Estimates, from a fitted model

Columns: ML-estimated volume per atom [Å³]; ML-estimated melting point T_m [K]
BaCo2PtO5, 12.75, 1686
Si2OAs2, 20.2, 1253
GeTl2EuSe4, 28.6, 1021
H15P1.9C6As0.1N3O, 9.36, 348
Ho2B2Br2O5, 16.26, 1465
SmAuGa4, 19.07, 1064
MnBi4O7, 15.84, 1210
Sc2H6C5O11, 11.06, 678